Machine-learning estimates, not calculations

- cubic RhSi(100)/hexagonal MoP(10-11) interface: ML-predicted r2SCAN+rVV10 work of separation (WoS) 3.05 J/m²